Approximate values from a learned model for possibly hypothetical materials (not simulated directly):

* amorphous Si90Mg10 oxynitride with 28% N: ML-r2SCAN with HSE06's shift (remark: a learned potential made the glass; this method failed a lab check) predicted optical band gap E_g from the Tauc plot 5.58 eV
* amorphous 60Bi2O3·40WO3: ML-r2SCAN with HSE06's shift (remark: a learned potential made the glass; this method failed a lab check) predicted optical band gap E_g from the Tauc plot 3.44 eV